{"formula": "TiGeO4", "sg": "Fdd2", "xc": "ML-hybrid DFT (HSE06)", "estimated VBM–CBM gap [eV]": 4.42}
{"formula": "hexagonal AlNiGd3S7", "sg": "#173", "xc": "ML-hybrid DFT (HSE06)", "estimated VBM–CBM gap [eV]": 2.88}